Estimates for ideal, clean interfaces

F-43m TmNiSb(110) on F-43m HfPdSn(100) was studied in estimated r2SCAN+rVV10, where its work per unit area to separate the interface into two free surfaces equals 2.44 J/m^2.
a LaZn(111)/Co2FeSi(111) junction was studied in estimated r2SCAN+rVV10, where its work per unit area to separate the interface into two free surfaces equals 3.37 J/m^2.
Within estimated r2SCAN+rVV10, an YCuO2(11-22)/PbZrO3(001) junction is found to have a work per unit area to separate the interface into two free surfaces of 1.44 J/m^2.
Within estimated r2SCAN+rVV10, a TaO2(100)/TiSi(110) junction is found to have a work per unit area to separate the interface into two free surfaces of 1.67 J/m^2.
Within estimated r2SCAN+rVV10, a LaMg3(111)/NiTiO3(0001) junction (remark: this method failed a lab check: work of separation) is found to have a work per unit area to separate the interface into two free surfaces of 2.86 J/m^2.
Within estimated r2SCAN+rVV10, Cd(0001) on top of TiSi2(111) (C49 structure) (remark: this method has passed no lab check, and failed one on pairs that react) is found to have a reversible work per unit area to separate the interface into two free surfaces of 1.22 J/m^2.
Fm-3m BaTe(100) on Pnma Ba3GeO(010) was studied in estimated r2SCAN+rVV10, where its work per unit area to separate the interface into two free surfaces equals 0.6 J/m^2.
a MnIr(110)/BaZnOS(011) junction was studied in estimated r2SCAN+rVV10 (remark: this method failed a lab check: work of separation), where its work per unit area to separate the interface into two free surfaces equals 1.57 J/m^2.
P21/c SrNb2O6(010) on Pm-3m TlCl(110) was studied in estimated r2SCAN+rVV10, where its work per unit area to separate the interface into two free surfaces equals 0.66 J/m^2.
a Nb3Si2(100)/LaCuO3(01-12) junction was studied in estimated r2SCAN+rVV10, where its work per unit area to separate the interface into two free surfaces equals 5.75 J/m^2.
Pd(001) on YAlO3(100) (orthorhombic perovskite structure) was studied in estimated r2SCAN+rVV10 (remark: this method failed a lab check: a work of adhesion's change between two substrates), where its reversible work per unit area to separate the interface into two free surfaces equals 1.46 J/m^2.
an YCu5(0001)/Zr3AlN(010) junction was studied in estimated r2SCAN+rVV10, where its work per unit area to separate the interface into two free surfaces equals 3.55 J/m^2.
a NbO(100)/TaP(101) junction was studied in estimated r2SCAN+rVV10, where its work per unit area to separate the interface into two free surfaces equals 3.68 J/m^2.
Within estimated r2SCAN+rVV10, a Pt2Si(100)/Pd2Si(10-10) junction is found to have a work per unit area to separate the interface into two free surfaces of 3.02 J/m^2.
Within estimated r2SCAN+rVV10, Fm-3m NbN(100) on P63/mmc Sm(0001) is found to have a work per unit area to separate the interface into two free surfaces of 2.41 J/m^2.
Within estimated r2SCAN+rVV10, Mo(110) on top of YF3(001) (β-YF3 structure) (remark: this method failed a lab check: a work of adhesion's change between two substrates) is found to have a reversible work per unit area to separate the interface into two free surfaces of 0.88 J/m^2.
Within estimated r2SCAN+rVV10, a CuMnAs(001)/Nb3Au(111) junction is found to have a work per unit area to separate the interface into two free surfaces of 3.61 J/m^2.
Within estimated r2SCAN+rVV10, a Hf2N2S(0001)/CsCuO(110) junction is found to have a work per unit area to separate the interface into two free surfaces of 0.4 J/m^2.
Within estimated r2SCAN+rVV10, Ca(001) on top of MgF2(101) (rutile structure) (remark: this method failed a lab check: a work of adhesion's change between two substrates) is found to have a reversible work per unit area to separate the interface into two free surfaces of 0.64 J/m^2.
Within estimated r2SCAN+rVV10, an YH2(111)/CaGe2O5(100) junction (remark: this method failed a lab check: work of separation) is found to have a work per unit area to separate the interface into two free surfaces of 2.06 J/m^2.
Within estimated r2SCAN+rVV10, a ferroelectric orthorhombic HfO2(100)/SrF2(111) junction is found to have a work per unit area to separate the interface into two free surfaces of 1.07 J/m^2.
Within estimated r2SCAN+rVV10, Fd-3m LaMg2(100) on Pm-3m TmIn3(100) is found to have a work per unit area to separate the interface into two free surfaces of 2.13 J/m^2.
a PrHg(110)/TiIr3(111) junction was studied in estimated r2SCAN+rVV10, where its work per unit area to separate the interface into two free surfaces equals 3.23 J/m^2.
Within estimated r2SCAN+rVV10, a TiSi2(010) [Fddd]/WSe2(0001) junction (remark: this method failed a lab check: work of separation) is found to have a work per unit area to separate the interface into two free surfaces of 0.42 J/m^2.